None of the values below was calculated or measured; each is a machine-learned estimate of what the named method would yield. Some random noise has been added.

Applied to an interface between Zr2Si and SiGe(110) containing the S interstitial (remark: an idealized interface), ML-r2SCAN meta-GGA gives the segregation energy per dopant atom as -3.2 eV.
Checked the ML-r2SCAN meta-GGA segregation energy per atom (most stable interface position minus a position inside the semiconductor) for substitutional As where V3Ge meets SiGe(110) (remark: an idealized interface) and got about -1.7 eV.
With ML-r2SCAN meta-GGA, the bulk-to-interface segregation energy for the Te-on-Si substitution at the plane of contact between PdSn3 and SiGe(001) (remark: an idealized interface) is -1.7 eV.
Our ML-r2SCAN meta-GGA estimate of the bulk-to-interface transfer energy (dopant energy at the best interface site minus that in the semiconductor) for ErSi (CrB type) on Si(110) with a substitutional Se atom at the interface (remark: an idealized interface) is -2.1 eV.
If you need the interfacial segregation energy for the O interstitial located at the SiGe(001)/YAs (rock salt) boundary (remark: an idealized interface), ML-r2SCAN meta-GGA gives about -0.77 eV.
Turning to an interface between a-SnO2 and Si(001) containing interstitial Al (remark: an idealized interface; a learned potential made the glass), the ML-r2SCAN meta-GGA interface segregation energy amounts to -5.2 eV.
Note on an extra Nb atom between lattice sites at the plane of contact between Ca (fcc) and Ge(001) (remark: an idealized interface): segregation energy per atom (most stable interface position minus a position inside the semiconductor) with ML-r2SCAN meta-GGA is about -1.46 eV.
With the ML-r2SCAN meta-GGA functional, the segregation energy (final minus initial energy as the dopant leaves the semiconductor interior for the best interface site) for the H_i defect at an interface site in the Er5Si3/Si(111) stack (remark: an idealized interface) works out to -2.2 eV.
When a single S atom replacing Si at the junction of ZrSi2 and Si(110) (remark: an idealized interface) is treated with ML-r2SCAN meta-GGA, the best-site segregation energy is -2.54 eV.
The segregation energy per atom (most stable interface position minus a position inside the semiconductor) obtained with ML-r2SCAN meta-GGA for S on a host lattice site at the Si(001) face beneath a layer of NbRh3 (relaxed from COD 1539040) (remark: an idealized interface) is about -1.9 eV.
Within ML-r2SCAN meta-GGA, the interfacial segregation energy for a substitutional S atom at the junction of NiSi and Ge(110) (remark: an idealized interface) comes to -2.66 eV.
Density functional theory with ML-r2SCAN meta-GGA puts the dopant segregation energy (best interface site relative to the semiconductor interior, negative if the interface is preferred) for the Bi-on-Si substitution located at the Si(110)/HfW2 boundary (remark: an idealized interface) at about -0.95 eV.
Property: segregation energy (dopant energy at the best interface site minus that inside the semiconductor); system: one Cl atom in an interstitial position placed at the HfSi2 (C49)-on-SiGe(001) interface (remark: an idealized interface); ML-r2SCAN meta-GGA value: -4.4 eV.
For reference, the ML-r2SCAN meta-GGA segregation energy for Si substituting for Ge at the interface of Ge(110) with an overlayer of NiB (remark: an idealized interface) is -0.4 eV.
Checked the ML-r2SCAN meta-GGA dopant segregation energy (positive if the dopant prefers the semiconductor interior to every interface site) for a single Co interstitial where Pt meets Si(111) (remark: an idealized interface) and got -2.2 eV.
In the ML-r2SCAN meta-GGA description of C on a host lattice site at the buried interface of ScGa2 (relaxed from COD 1523235)-covered Si(001) (remark: an idealized interface), the dopant segregation energy is -1.0 eV.
